| formula | symmetry | method | formation energy [eV per atom] |
|---|---|---|---|
| ZnGaSbTe | R3m | ML-DFT-PBEsol | -0.22 |
| Y2CoSn4 | Amm2 | ML-DFT (r2SCAN) | -0.49 |
| Tm₂SnTe₄ | Pc | ML-r2SCAN+rVV10 | -1.21 |
| SrCa₈Cu₇F₃₂ | Pmmm | ML-r2SCAN+U | -3.21 |